Crystal; Method; Remark; VBM of the first layer relative to the second layer [eV]
KTa0.75Nb0.25O3–Ba0.5Pb0.5TiO3 heterointerface on KTaO3(001); an ML model of a dielectric-dependent hybrid + spin-orbit coupling; this method failed a lab check; -0.89